Crystal; Space group; Case; Theory; Remark; Result
triclinic CdBe2MgCaTe4S; P-1, No. 2; -; ML-DFT (r2SCAN); -; electronic contribution to the dielectric constant from r2SCAN 6.43
Cu2PbGeS4; I-42m; Ge on Pb's site; ML-r²SCAN with HSE06 band edges; further charges may be stable; charge-state transition level (0/+1) referenced to the VBM 0.21 eV
Al with Se in solid solution (700 K); -; -; ML-DFT (r2SCAN); -; Gibbs free energy of grain boundary segregation -0.88 eV
MgSe0.75Te0.25/Zn0.9375Mg0.0625S on GaAs(110); -; -; ML-HSE06 with spin–orbit coupling; this method failed a lab check; VBM of MgSe0.75Te0.25 relative to Zn0.9375Mg0.0625S 0.60 eV
monoclinic ordered MgGe1.5Si0.5O5; P21, No. 4; -; an ML model of a calculation of effective masses (r²SCAN on HSE06's structure, without spin-orbit coupling); -; ⟨m_h*⟩ 6.8 m0
NaOxNy glass (N/(N+O) = 0.74); -; -; ML-r²SCAN+rVV10; a learned potential made the glass; elastic modulus 24.6 GPa
Be5Te4S; I-4m2; (100) surface; ML-DFT (r2SCAN); -; E_ads(C) from r2SCAN 4.26 eV
Te66Se22Sb12 glass; -; -; ML-r²SCAN+D3; a learned potential made the glass; formation energy 0.05 eV/atom
orthorhombic Sc2CaS4; Pnma, No. 62; (110) face, from the bulk band edges; ML-hybrid DFT (HSE06); -; ionization energy 6.50 eV
orthorhombic In2B7; Pbam, No. 55; (201) face; ML-DFT (r2SCAN); -; E_ads(O) from r2SCAN -1.47 eV
orthorhombic AlMn4Pd3H; Pnnm, No. 58; -; ML-DFT (PBEsol); -; formation energy per atom -0.12 eV/atom
orthorhombic Tl6Si2CN6; Cmm2, No. 35; -; ML-DFT (PBEsol); -; bulk elastic modulus 34.2 GPa
CaV3ZnO8; Pbcn; (110) surface; an ML model of the study of adsorption in HSE06+D4 (starting from r²SCAN's structures); -; H2O adsorption energy (HSE06+D4) -1.06 eV
tetragonal WCrBiO6; P42nm, No. 102; -; ML-r²SCAN+U; -; m_e* 1.62 m0
rhombohedral ScLa3O6; R-3, No. 148; (0001) face, from the bulk band edges; ML-DFT (r2SCAN); -; ionization energy 3.93 eV
monoclinic Zn2Sc8Y4BaTe9; P21, No. 4; (011) face; ML-r²SCAN+rVV10; -; surface energy γ 0.88 J m⁻²